Surrogate-model predictions

According to ML-predicted r2SCAN+rVV10, P-3m1 Nd2O3(0001) on Pnma YCuS2(001) has an interfacial work of separation of 0.67 J/m².